In5AgP (space group P4/mmm)
functional: ML-DFT-r2SCAN
ρ$_{calc}$: 6.93 g/cm3

Ga7Si7Ag3Pd3 (space group P4/mmm)
functional: ML-DFT-r2SCAN
ρ$_{calc}$: 6.40 g/cm3

orthorhombic InAuCu$_2$ (space group Pmmn)
functional: ML-DFT-r2SCAN
ρ$_{calc}$: 11.9 g/cm3

ScAsTe (space group Pnma)
functional: ML-DFT-r2SCAN
ρ$_{calc}$: 6.03 g/cm3